Surrogate-model predictions

Q: What does estimated hybrid DFT (HSE06) give for Mn hopping between interstitial positions in diamond-cubic germanium (1+ charge state)?
A: The migration barrier is 0.41 eV.

Task: estimate the ML-hybrid DFT (HSE06) result for V$_{\mathrm{Sc}}$-mediated Mo$_{\mathrm{Sc}}$ diffusion in bixbyite scandia (neutral charge state).
Answer: migration barrier 3.14 eV

Q: What does ML-predicted DFT (r2SCAN) give for B migration by the vacancy mechanism in YOF (R-3m) (rhombohedral, on Y's site, paired with a vacancy of Y, charge -3)?
A: The migration barrier is 2.35 eV.

Q: What does ML-estimated DFT (r2SCAN) give for W hopping between interstitial positions in rutile tin dioxide (4+ charge state)?
A: The migration barrier is 1.55 eV.